ML estimates for materials that may not exist.

ML-r2SCAN meta-GGA run on Cs3RbIr2O8 [P-3m1, #164] finished: separation between the lowest conduction band and the next one of the same spin = 0.0 eV
ML-r2SCAN+U+rVV10 run on Mn5SnBr12 [C2/m, #12] finished: separation between the lowest conduction band and the next one of the same spin = 0.1 eV
ML-r2SCAN+U run on LaMnSc11O19 [P63mc, #186] finished: separation between the lowest conduction band and the next one of the same spin = 0.0 eV
ML-r2SCAN+U run on BaLa4Fe3S4O20 [Pmm2, #25] finished: separation between the lowest conduction band and the next one of the same spin = 0.0 eV
ML-r2SCAN+U run on Cr(PO4)(OH) [P-1, #2] finished: separation between the lowest conduction band and the next one of the same spin = 0.3 eV
ML-r2SCAN+U run on Ni3F10 [P-1] finished: separation between the lowest conduction band and the next one of the same spin = 0.1 eV
ML-r2SCAN+U run on AgCaMgFeGe4O12 [C2, #5] finished: separation between the lowest conduction band and the next one of the same spin = 0.0 eV
ML-r2SCAN+U+rVV10 run on Cs2KNa3Co2I10 [I4/mcm, #140] finished: separation between the lowest conduction band and the next one of the same spin = 0.0 eV
ML-r2SCAN meta-GGA run on Sc2UTl3Ag4B9Se15 [C2/m] finished: separation between the lowest conduction band and the next one of the same spin = 0.1 eV
ML-r2SCAN+U run on Cs2MnF4 [I4/mmm] finished: separation between the lowest conduction band and the next one of the same spin = 0.7 eV
ML-r2SCAN+U run on Ag2Ni(BS3)2 [C2/m] finished: separation between the lowest conduction band and the next one of the same spin = 0.1 eV
ML-r2SCAN+U run on Mn2GeO5 [P2/c, #13] finished: separation between the lowest conduction band and the next one of the same spin = 0.1 eV
ML-r2SCAN+U run on Ag2MnVF6 [Fm-3m, #225] finished: separation between the lowest conduction band and the next one of the same spin = 2.3 eV
ML-r2SCAN+U run on CrCo3AgF10 [F-43m, #216] finished: separation between the lowest conduction band and the next one of the same spin = 0.1 eV
ML-r2SCAN meta-GGA run on Na3PuO4 [I4/mmm, #139] finished: separation between the lowest conduction band and the next one of the same spin = 0.0 eV
ML-r2SCAN+U+rVV10 run on V2I3Br3 [Pm, #6] finished: separation between the lowest conduction band and the next one of the same spin = 0.0 eV
ML-r2SCAN+rVV10 run on C10H15ClCuN2O2S [P-1, #2] finished: separation between the lowest conduction band and the next one of the same spin = 0.3 eV
ML-r2SCAN meta-GGA run on RaUTi2O8 [C2/m, #12] finished: separation between the lowest conduction band and the next one of the same spin = 0.1 eV
ML-r2SCAN+U+rVV10 run on Na2MgMnCl6 [R3, #146] finished: separation between the lowest conduction band and the next one of the same spin = 0.0 eV
ML-r2SCAN meta-GGA run on RbN2OsO4 [I-4m2, #119] finished: separation between the lowest conduction band and the next one of the same spin = 0.1 eV
ML-r2SCAN+rVV10 run on NaCrP2Se4S3 [C2] finished: separation between the lowest conduction band and the next one of the same spin = 0.0 eV
ML-r2SCAN+rVV10 run on KAgUS3 [Cmcm] finished: separation between the lowest conduction band and the next one of the same spin = 0.0 eV
ML-r2SCAN+rVV10 run on Rb3Ce3NpGeSe8S4 [P1, #1] finished: separation between the lowest conduction band and the next one of the same spin = 0.0 eV
ML-r2SCAN+U run on K2CoPdO4 [Amm2] finished: separation between the lowest conduction band and the next one of the same spin = 0.0 eV